Surrogate-model predictions

crystal & system & functional & remark & depth of the 0/-2 level below the CBM [eV] \\
\hline
monoclinic HfO2 & K_Hf-H_i pair & ML-predicted HSE06 & shallow levels aren't counted & 4.11 \\